ML-r²SCAN+rVV10 with HSE06 band edges gives CoAl(110) in contact with Y2Si2O7(110) a Schottky barrier Φ_n of 2.4 eV.

ML-DFT (r2SCAN) gives the (100) surface of AgO2 (space group Pnma) a work function Φ of 6.1 eV.

ML-DFT (r2SCAN) gives AgScS2 (space group P-3m1) an ε_∞ (r2SCAN) of 9.

ML-hybrid DFT (HSE06) predicts that the Al_C defect in C10H14N8O2 (space group P-1) (remark: further charges may be stable) has a (-1/0) defect level above the top of the valence band of 2.2 eV.

ML-DD-RSH-CAM with spin-orbit coupling gives MgBeTe2 (space group P-4m2) a predicted electronic band gap of 2.9 eV.

ML-r²SCAN+rVV10 gives Cs3Rb9Eu8Cl28 (space group I4/mmm) a hole mass of 28 m₀.

ML-DFT (r2SCAN) gives Li4SrP2 (space group R-3m) an E_f of -1.0 eV/atom.

ML-DFT (r2SCAN) predicts that amorphous Al13.5La12.7Si6.9Sc5.4O61.4 (remark: a learned potential made the glass) has a predicted electronic gap counting tail states of 4.3 eV.